Machine-learning estimates, not calculations

wurtzite AlN, Li at an interstitial site as a nearest neighbour of substitutional Ge on the Al site; surrogate HSE06 (remark: shallow levels aren't counted); -1/-2 thermodynamic level (from VBM) 5.58 eV
wurtzite GaN [P63mc], Cu_Ga-W_Ga complex; surrogate HSE06 (remark: shallow levels aren't counted); ε(+2/+1) above the valence band maximum 0.64 eV
HfZrO4 [Pc], interstitial O paired with Lu substituting for Zr at nearest-neighbour distance, an ordered alloy; surrogate HSE06; E_B (neutral) 0.7 eV
α-quartz GeO2, Ag on Ge's site next to S on O's site; ML-estimated HSE06; pair binding energy (Ag_Ge(-1) + S_O(0) → Ag_Ge–S_O(-1)) 2.73 eV
bixbyite In2O3, complex of Mo on the In sublattice and the In-on-O substitution at nearest-neighbour separation; ML-estimated HSE06 (remark: shallow levels aren't counted); energy of the +1/0 transition above the valence band top 2.38 eV
ZB GaAs, nearest-neighbor pair of a Cl_i interstitial and Te in place of one As atom; ML-estimated HSE06; binding energy (positive if they attract) (between neutral defects) 1.14 eV
HfSiO4 [I41/amd], Ge on Hf's site next to interstitial K; surrogate HSE06; reaction energy gain for Ge_Hf(0) + K_i(+1) → Ge_Hf–K_i(+1) 0.59 eV
diamond cubic Si [Fd-3m], As_Si-Fe_i complex; ML-predicted HSE06; complex binding energy, As_Si(+1) + Fe_i(0) → As_Si–Fe_i(+1) -0.01 eV
zinc-blende ZnS, Hf on Zn's site next to I on S's site; ML-predicted HSE06; reaction energy gain for Hf_Zn(0) + I_S(-1) → Hf_Zn–I_S(-1) 0.68 eV
monoclinic ZrO2, potassium interstitial beside tellurium in place of one oxygen atom; estimated HSE06; neutral binding energy 0.55 eV
cubic Y2O3 [Ia-3], nearest-neighbour configuration of Cl at an interstitial site and K occupying one Y site; surrogate HSE06 (remark: shallow levels aren't counted); depth of the 0/-1 level below the CBM 4.46 eV
bulk hexagonal BN, single Zr atom replacing B directly beside substitutional C on the N site; ML-estimated HSE06; binding energy (positive if they attract) (Fermi level at the conduction band's bottom) -0.5 eV